Estimated by a model fitted to DFT

Fm-3m Pt(111) on I4/mcm CoSn2(101) / ML-predicted r2SCAN+rVV10 / separation work: 3.1 J/m2
D03 Fe3Al (110)/orthorhombic PdGe (111) / ML-predicted r2SCAN+rVV10 / separation work: 3.1 J/m2